Estimated by a model fitted to DFT

| Compound | Theory | Work of separation [J/m²] |
|---|---|---|
| Cu6Sn5(100) [C2/c] on a lanthanum bismuthide (100) [Fm-3m] substrate | estimated r2SCAN+rVV10 | 1.17 |